Machine-learning estimates for possibly hypothetical materials (not calculations):

ML-HSE06 hybrid DFT run on YTi2P2O10 [P-1] finished: predicted band-gap energy = 2.3 eV
ML-r2SCAN meta-GGA run on Sr(PF6)Cl [R3m], (10-14) slab finished: E_vac − E_VBM = 8.0 eV
ML-r²SCAN+rVV10 run on 1L Sb2Te3 supported on Ru(10-10) finished: unrelaxed work of separation W_sep = 3.5 J m⁻²
ML-r²SCAN+rVV10 run on orthorhombic SnS(100) covered by tetragonal PrOBr(001) (remark: this method failed a lab check) finished: work of separation per unit area = 0.3 J m⁻²
ML-r²SCAN+rVV10 run on cubic CdSe(100) covered by β′-NbRu(110) (remark: this method failed a lab check) finished: work of separation per unit area = 2.4 J m⁻²
ML-r²SCAN with HSE06 band edges run on Ti(SeO3)2 [P21/c], H_i defect (remark: further charges may be stable) finished: (1+/0) thermodynamic transition level above the valence band edge = 3.4 eV
ML-r2SCAN meta-GGA run on scandium tantalum carbide (ScTa2C3) [P-3m1] finished: room-temperature resistivity = 23 μΩ·cm
ML-r2SCAN meta-GGA run on Mn2MoPo3 [Pm] finished: heat of formation = -0.1 eV/atom
ML-r2SCAN meta-GGA run on Ni2ScO2(BO3) [Pbam], (110) slab finished: γ_surf = 1.3 J m⁻²
ML-r²SCAN+rVV10 with HSE06 band edges run on MgZn3S4 [C2], S vacancy, in the growth that favours it most (remark: further charges may be stable) finished: defect formation energy with EF halfway between the VBM and CBM = 2.2 eV
ML-r²SCAN with HSE06 band edges run on MgMoN2 [P63/mmc], Al on Mg's site, in the growth that favours it most (remark: further charges may be stable) finished: defect formation energy with EF halfway between the VBM and CBM = 0.9 eV
ML-RPBE run on Y2GeS [R-3m], (10-14) slab finished: CO adsorption energy (RPBE) = -0.7 eV
ML-r2SCAN meta-GGA run on Mg3Ir/amorphous HfO2 interface (remark: a learned potential made the glass) finished: unrelaxed work of separation = 2.0 J m⁻²
ML-r²SCAN+rVV10 run on Sr-terminated SrHfO3(010) covered by CoAl(110) (remark: this method failed a lab check) finished: interface separation energy = 1.0 J m⁻²
ML-r2SCAN meta-GGA run on YCu2 on CdSe(0001) finished: interfacial energy = -1.4 J m⁻²
ML-r²SCAN+rVV10 with HSE06 band edges run on cubic OsSi(100)/monoclinic MnPS3(001) junction finished: Ev(film) - Ev(substrate) = 1.8 eV